Estimates, from a fitted model

# ML-estimated band gap [electron volts]; ML-estimated modulus of rigidity [gigapascals]; ML-estimated volume modulus [GPa]; ML-estimated hardness [GPa]; ML-estimated formation enthalpy [eV/atom]
Si0.0092Ga0.0368Ge0.945In0.009: 0.61 40 69 5.8 0.02
NaTi2Cl7: 2.43 10 16.9 1.38 -1.92
Tl3BaBr5: 3.31 9 18.9 0.336 -1.40
Na2PtSe10: 1.43 11 21.9 0.92 -0.39
K2In3AgO6: 2.83 38 101 4.62 -1.66
CaCuSF: 3.23 40 81 2.50 -2.29
BaCd0.75Fe1.25As2: 0.23 32 56 3.01 -0.63
Al1.4Pr0.6O3: 5.75 90 167 13.4 -3.59